NaBaAs$_3$O$_9$ (space group P-1) by ML-HSE → predicted band gap 5.27 eV
Ni-Cu-Zn-Ga compound NiCuZnGa (space group F-43m) by ML-r²SCAN → shear modulus 41.4 GPa
Sr$_6$N$_3$H$_2$Br (space group P-3m1) by ML-r²SCAN → static dielectric constant 17.3
S$_{46}$As$_{29}$Te$_{18}$Ge$_7$ glass by ML-r2SCAN+D3 (remark: a learned potential made the glass) → predicted gap without tail states 1.64 eV